Values estimated by a neural network for possibly hypothetical materials.

Formula, Symmetry, Method, E_form [eV/atom]
Dy₈MnNi₄Mo₃O₂₄, P1̄, ML-r²SCAN+U, -2.91
lithium titanium sulfide Li₂TiS₃, C2/c, ML-r2SCAN, -1.56